1. Hf3B3N (space group R-3m): ML-r²SCAN plasma frequency ωp 3.67 eV
2. monoclinic Ba3La2Pt2 (space group C2/c): ML-r²SCAN plasma frequency ωp 1.65 eV
3. monoclinic Mg2Au4Ga (space group C2/m): ML-r²SCAN plasma frequency ωp 6.30 eV
4. La4Sc2Sb3N3 (space group R3): ML-r²SCAN Drude plasma frequency calculated with r2SCAN 0.72 eV
5. rhombohedral Hf2ZrN2 (space group R-3m): ML-r²SCAN plasma frequency ωp 3.39 eV
6. orthorhombic BaY3ZrZn3Ga8 (space group Pnma): ML-r²SCAN plasma frequency ωp 2.76 eV
7. tetragonal NbPt3Si (space group P4/mbm): ML-r²SCAN plasma frequency ωp 3.85 eV
8. tetragonal Sr7Ca8Ga8Pd (space group I4mm): ML-r²SCAN plasma frequency ωp 2.30 eV